Values estimated by a neural network for known or invented materials:

ML-r2SCAN with HSE06 band edges gives Au$_3$Cu/β-Ga$_2$O$_3$(001) (remark: this method failed a lab check) an n-type barrier height of 1.44 eV.
ML-r2SCAN with HSE06 band edges gives TiPt$_8$/N-terminated diamond(110) (remark: this method failed a lab check) an n-type barrier height of 2.48 eV.
ML-r2SCAN with HSE06 band edges predicts that WN/InGaP$_2$(001) (remark: this method failed a lab check) has an n-type barrier height of 0.64 eV.
ML-r2SCAN with HSE06 band edges gives HfGe/GaN(0001) (remark: this method failed a lab check) an n-type barrier height of 0.66 eV.